At the ML-r²SCAN level, BaNaBP₂ (No. 69) (at T = 300 K) shows a lattice thermal conductivity (c) of 1.08 W/(m K).
According to ML-r²SCAN, TmSr₂SbO₆ (No. 148) (at T = 300 K) has a lattice thermal conductivity (c) of 1.76 W/(m K).
At the ML-r²SCAN level, YCuO₃ (yttrium copper oxide) (No. 57) (at T = 300 K) shows a lattice thermal conductivity (c) of 14.4 W/(m K).
At the ML-r2SCAN+rVV10 level, Bi8MoSe10S4 (P-31c) (at 300 K) shows a lattice thermal conductivity (c) of 0.67 W/(m K).
According to ML-r²SCAN, PbGeTeO6 (P312) (at 300 K) has a lattice thermal conductivity (c) of 2.72 W/(m K).
According to ML-r2SCAN+rVV10, ordered Sr₀.₅Ca₀.₅Se (No. 26) (at T = 300 K) has a lattice thermal conductivity (c) of 4.1 W/(m K).
At the ML-r2SCAN+rVV10 level, HgBeS₂ (mercury beryllium sulfide) (No. 33) (at T = 300 K) shows a lattice thermal conductivity (c) of 1.83 W/(m K).
At the ML-r²SCAN level, MgAl₂Se₄ (magnesium aluminum selenide) (No. 166) (at T = 300 K) shows a lattice thermal conductivity (c) of 1.92 W/(m K).